| crystal | space group | system | method | remark | result |
|---|---|---|---|---|---|
| Li$_3$PO$_4$(101) [Pnma] grown on KI(100) [Fm$\bar{3}$m] | - | - | ML-r2SCAN+rVV10 with HSE06 band edges | - | band offset VBM(film) − VBM(substrate) -1.8 eV |
| ZrSnC$_2$ | Pna2$_1$, no. 33 | Sn$_{i}$ defect | ML-HSE06 | further charges may be stable | (+1/0) defect level above the top of the valence band 1.5 eV |
| Hf$_2$TaNi | P4/mmm, no. 123 | - | ML-r2SCAN | - | predicted band gap 0.0 eV |
| LaPd2Sn2 | I4/mmm | Pd and Sn on each other's sites, charge: 0 | ML-r2SCAN | - | energy cost of swapping two nearby atoms 1.3 eV |